Surrogate-model predictions

ML-HSE06 run on polar orthorhombic HfO2, nearest-neighbour pair of Y substituting for Hf and one W atom in place of a host Hf atom (remark: shallow levels aren't counted) finished: transition level above valence band (-1/-2) = 4.97 eV
ML-HSE06 run on 3C-SiC (F-43m), vanadium (V, which isn't a vacancy) on Si's site next to a vacancy of Si (remark: shallow levels aren't counted) finished: charge-state transition level (0/-) referenced to the VBM = 1.52 eV